Estimates for ideal, clean interfaces

compound  theory  remark  work of separation [J m-2]
Ru(0001) deposited on CaTiO3(100) (orthorhombic perovskite structure)  ML-predicted r²SCAN+rVV10  this method failed a lab check: a work of adhesion's change between two substrates  1.2
TaRu(101) deposited on Zr3AlN(021)  ML-predicted r²SCAN+rVV10  -  4.15
Ni(111) deposited on SrO-terminated SrTiO3(001) (cubic perovskite structure)  ML-predicted r²SCAN+rVV10  this method failed a lab check: a work of adhesion's change between two substrates  1.09
SrRuO3(100) deposited on CaBr2(010)  ML-predicted r²SCAN+rVV10  this method failed a lab check: work of separation  0.92
Ni2In3(01-11) deposited on TiN(100)  ML-predicted r²SCAN+rVV10  -  1.66
I-42m Cu2CdSiTe4(001) on Pm-3m CsBr(110)  ML-predicted r²SCAN+rVV10  -  0.35
Co2MnSi(111) deposited on MgBe2N2(0001)  ML-predicted r²SCAN+rVV10  this method failed a lab check: work of separation  1.54
Pm-3m TiIr3(100) on P63/mmc Ti2GaC(0001)  ML-predicted r²SCAN+rVV10  -  6.5
Cd(10-10) deposited on Nb2Se(001)  ML-predicted r²SCAN+rVV10  -  0.96
HfPdSn(110) deposited on TbPO4(100)  ML-predicted r²SCAN+rVV10  -  1.63
Al(110) deposited on NbP(101)  ML-predicted r²SCAN+rVV10  -  2.38
AlTi4N3(0001) deposited on VNi3(001)  ML-predicted r²SCAN+rVV10  -  5.71
NaBr(100) deposited on AlN(10-10)  ML-predicted r²SCAN+rVV10  -  0.73
HoHg(110) deposited on PbSe(110)  ML-predicted r²SCAN+rVV10  this method failed a lab check: work of separation  1.6
Nb3B2(100) deposited on ScPt3(100)  ML-predicted r²SCAN+rVV10  -  4.72
Ta2N(10-10) deposited on rhombohedral Al2O3(01-12)  ML-predicted r²SCAN+rVV10  this method failed a lab check: work of separation  2.8
VTc(100) deposited on FeB(110)  ML-predicted r²SCAN+rVV10  -  5.61
HfW2(110) deposited on TiB(101)  ML-predicted r²SCAN+rVV10  -  5.09
Ag(111) on LaPO4(010) (monazite structure)  ML-predicted r²SCAN+rVV10  this method failed a lab check: a work of adhesion's change between two substrates  0.51
Pm-3m NbO(110) on I4/mmm SrGa4(112)  ML-predicted r²SCAN+rVV10  -  1.57
Y5Ge3(0001) deposited on TiGe2(001)  ML-predicted r²SCAN+rVV10  -  2.47
PdGa(100) deposited on HfN(100)  ML-predicted r²SCAN+rVV10  -  2.29
I4/mcm Pt3Ge(101) on Im-3m Cr(100)  ML-predicted r²SCAN+rVV10  -  3.91
Pt2Ge(11-21) deposited on SrHg(111)  ML-predicted r²SCAN+rVV10  -  2.13